Estimates from a network trained on simulations (not simulated directly).

When RbKAu2Se2 (space group Amm2, No. 38) is calculated with ML-r2SCAN+rVV10, the energy spacing of the two uppermost valence bands is 0.660 eV.

When Cs3La(BO3)2 (space group Pnnm) is calculated with ML-DFT-r2SCAN, the energy spacing of the two uppermost valence bands is 0.000 eV.

When CdICl (space group P21/m) is calculated with ML-r2SCAN+rVV10, the energy spacing of the two uppermost valence bands is 0.016 eV.

We ran ML-r2SCAN+rVV10 on K2Ag2CeS4 (space group C2/m) and found that its energy spacing of the two uppermost valence bands is 0.345 eV.

When TlTiWO5F (space group Ima2, No. 46) is calculated with ML-DFT-r2SCAN, the energy spacing of the two uppermost valence bands is 0.004 eV.

When GaTaO4 (gallium tantalate) (space group I-4, No. 82) is calculated with ML-r2SCAN+rVV10, the energy spacing of the two uppermost valence bands is 0.006 eV.

When Cd4Sb2O9 (space group P-1) is calculated with ML-DFT-r2SCAN, the energy spacing of the two uppermost valence bands is 0.010 eV.

We ran ML-DFT-r2SCAN on Rb4Re6S13 (space group C2/c, No. 15) and found that its energy spacing of the two uppermost valence bands is 0.017 eV.

We ran ML-r2SCAN+rVV10 on Ge8H8BrNO (space group P-1, No. 2) and found that its energy spacing of the two uppermost valence bands is 0.121 eV.

We ran ML-DFT-r2SCAN on RhAsS (space group Pmn2_1, No. 31) and found that its energy spacing of the two uppermost valence bands is 0.385 eV.

We ran ML-r2SCAN+rVV10 on K2Sc2ZrSe6 (space group C2/m, No. 12) and found that its energy spacing of the two uppermost valence bands is 0.001 eV.

When Ag2ThBr8 (space group C2/m, No. 12) is calculated with ML-r2SCAN+rVV10, the energy spacing of the two uppermost valence bands is 0.062 eV.

When K3NaH4 (space group Pm-3m) is calculated with ML-DFT-r2SCAN, the energy spacing of the two uppermost valence bands is 0.015 eV.

We ran ML-r2SCAN+rVV10 on MgN2S2 (space group P2_12_12_1, No. 19) and found that its energy spacing of the two uppermost valence bands is 0.001 eV.

We ran ML-r2SCAN+rVV10 on CsYS2 (space group R-3m, No. 166) and found that its energy spacing of the two uppermost valence bands is 0.000 eV.

We ran ML-DFT-r2SCAN on ZnCdIn4Sn2N8 (space group I-42m, No. 121) and found that its energy spacing of the two uppermost valence bands is 0.002 eV.

We ran ML-r2SCAN+rVV10 on LaBiTe3 (space group P21/m) and found that its energy spacing of the two uppermost valence bands is 0.143 eV.

We ran ML-r2SCAN+rVV10 on K2Sn3B3PdSe11 (space group Immm, No. 71) and found that its energy spacing of the two uppermost valence bands is 0.097 eV.

When C32H36Cl2N4O4Ru (space group P-1, No. 2) is calculated with ML-r2SCAN+rVV10, the energy spacing of the two uppermost valence bands is 0.037 eV.

When C5H6F2HgBr2N2 (space group P-1) is calculated with ML-r2SCAN+rVV10, the energy spacing of the two uppermost valence bands is 0.061 eV.

We ran ML-DFT-r2SCAN on Zn3Se2S (space group Cc, No. 9) and found that its energy spacing of the two uppermost valence bands is 0.001 eV.

When CuAl2S3I (space group P1, No. 1) is calculated with ML-r2SCAN+rVV10, the energy spacing of the two uppermost valence bands is 0.111 eV.

When ScTa3N6 (space group P21/m) is calculated with ML-DFT-r2SCAN, the energy spacing of the two uppermost valence bands is 0.276 eV.

We ran ML-DFT-r2SCAN on Rb3InV2O8 (space group P-3m1, No. 164) and found that its energy spacing of the two uppermost valence bands is 0.001 eV.

When C4H8Cl2O2Sn (space group P2_1/c, No. 14) is calculated with ML-r2SCAN+rVV10, the energy spacing of the two uppermost valence bands is 0.000 eV.

We ran ML-DFT-r2SCAN on Li2UO4 (lithium uranate) (space group Pbca, No. 61) and found that its energy spacing of the two uppermost valence bands is 0.005 eV.

We ran ML-r2SCAN+rVV10 on TlBaSbBr6 (space group P-31c, No. 163) and found that its energy spacing of the two uppermost valence bands is 0.124 eV.

When LiSc3AgSb5Te9S4 (space group C2, No. 5) is calculated with ML-DFT-r2SCAN, the energy spacing of the two uppermost valence bands is 0.211 eV.

We ran ML-DFT-r2SCAN on LaCu2InO2Se2 (space group R-3m) and found that its energy spacing of the two uppermost valence bands is 0.000 eV.

When NaIn(AsO4)F (space group C2/c, No. 15) is calculated with ML-DFT-r2SCAN, the energy spacing of the two uppermost valence bands is 0.017 eV.

When Se4(P2S6)3 (space group Amm2, No. 38) is calculated with ML-r2SCAN+rVV10, the energy spacing of the two uppermost valence bands is 0.051 eV.

We ran ML-r2SCAN+rVV10 on Na2RaBr4 (space group Pbam, No. 55) and found that its energy spacing of the two uppermost valence bands is 0.004 eV.